Output of a DFT surrogate for known or invented materials (not first-principles results).

ML-r2SCAN gives tetragonal ScGeTe₄Au₂ (space group #129) an electrical resistivity at 300 K of 80 μΩ-cm.
ML-PBEsol gives orthorhombic Ni₅Pd (space group #65) an electrical resistivity at 300 K of 2.53 μΩ-cm.
ML-PBEsol + SOC gives Mg5CuW (space group P4/mmm) an electrical resistivity at 300 K of 16.8 μΩ-cm.
ML-r2SCAN predicts that tetragonal Ca₂Pd₉Bi (space group #123) has an electrical resistivity at 300 K of 27.2 μΩ-cm.
ML-PBEsol predicts that YSc2N (space group R-3m) has an electrical resistivity at 300 K of 53 μΩ-cm.
ML-r2SCAN gives tetragonal Li₃₀Hf₈Ta₃Al₄Ni₁₅ (space group #83) an electrical resistivity at 300 K of 49 μΩ-cm.
ML-r2SCAN predicts that rhombohedral Ti₄C₃Ge (space group #166) has an electrical resistivity at 300 K of 22.4 μΩ-cm.
ML-PBEsol + SOC predicts that PdGe2 (space group Pnnm) has an electrical resistivity at 300 K of 25.3 μΩ-cm.
ML-r2SCAN gives tetragonal YRh₂B₂C (space group #139) an electrical resistivity at 300 K of 17.9 μΩ-cm.
ML-r2SCAN predicts that LaTeSb2 (space group P4/nmm) has an electrical resistivity at 300 K of 42.3 μΩ-cm.
ML-r2SCAN gives rhombohedral Zr₄W₂Re₇ (space group #166) an electrical resistivity at 300 K of 65 μΩ-cm.
ML-r2SCAN gives orthorhombic Ta₇B₄C₄ (space group #71) an electrical resistivity at 300 K of 24.8 μΩ-cm.
ML-r2SCAN gives orthorhombic Sc₅AsS₄ (space group #72) an electrical resistivity at 300 K of 31.3 μΩ-cm.
ML-r2SCAN gives ScPtGe2As5 (space group P21/m) an electrical resistivity at 300 K of 67 μΩ-cm.
ML-r2SCAN gives orthorhombic Mg₁₀Ga₃Ag₁₅Au₂ (space group #16) an electrical resistivity at 300 K of 9.5 μΩ-cm.
ML-r2SCAN predicts that rhombohedral Ti₃Hf₅N₈ (space group #166) has an electrical resistivity at 300 K of 22.3 μΩ-cm.
ML-r2SCAN predicts that CoPd5 (space group P6/mmm) has an electrical resistivity at 300 K of 7.7 μΩ-cm.
ML-PBEsol predicts that trigonal Mn₂Nb₂Si (space group #164) has an electrical resistivity at 300 K of 81 μΩ-cm.
ML-r2SCAN predicts that orthorhombic ScTaB₄ (space group #71) has an electrical resistivity at 300 K of 6.9 μΩ-cm.
ML-r2SCAN predicts that InTa4S8 (space group P63/mmc) has an electrical resistivity at 300 K of 109 μΩ-cm.
ML-r2SCAN gives LaAgHg (space group P-6m2) an electrical resistivity at 300 K of 43.5 μΩ-cm.
ML-PBEsol + SOC predicts that monoclinic Ge₂Bi₅ (space group #12) has an electrical resistivity at 300 K of 59 μΩ-cm.
ML-r2SCAN predicts that hexagonal ScNiP (space group #194) has an electrical resistivity at 300 K of 26.9 μΩ-cm.
ML-PBEsol predicts that rhombohedral Ba₃AgPdO₆ (space group #167) has an electrical resistivity at 300 K of 132 μΩ-cm.